Surrogate-model predictions

{"formula": "cubic diamond (C)", "case": "single Cu interstitial adjacent to the Cl_i defect", "xc": "estimated HSE06", "complex binding energy with E_F at mid-gap [eV]": 1.37}